Within ML-r²SCAN with HSE06 band edges, the O vacancy (V(O)) in tetragonal BaMoO4 (I4_1/a) (remark: further charges may be stable) is found to have a (+/0) defect level above the top of the valence band of 3.63 eV. triclinic H26P28Si2 (P-1) was studied in ML-r²SCAN+rVV10, where its me* equals 1.82 m_e.